# ML estimates for possibly hypothetical materials (not first-principles results)

[an ML model of a calculation of effective masses (r2SCAN on HSE06's structure, without spin-orbit coupling)] KBaSnNbO6 [F-43m, cubic]: mean hole effective mass m_h* = 2.3 mₑ